Machine-learning estimates for real and hypothetical materials

With ML-DFT-r2SCAN, we obtain for Y3Cu4Zn7 (space group C2/m) a reflectance (633 nm) of 69 %.

With ML-DFT-r2SCAN, we obtain for SrNi2Mg (space group R-3m) an elastic constant (C12) of 46 GPa.